Calculated results with some random noise added

At the approximate HSE level, the Si–Si complex (Si(Hf)–Si(Hf)) in monoclinic hafnium oxide (P21/c, monoclinic) shows an E_bind (neutral pair from neutral constituents, positive if bound) of 0.61 eV.